## CdS(0001̄)–TiZn₃ interface
ML-r2SCAN with HSE06 band edges results
remark: this method failed a lab check
hole barrier: 1.89 eV